Surrogate-model predictions

ML-HSE06 run on 4H-silicon carbide, pair made of a cobalt-for-silicon substitution and a manganese interstitial (remark: shallow levels aren't counted) finished: double donor level (+/2+) above Ev = 0.66 eV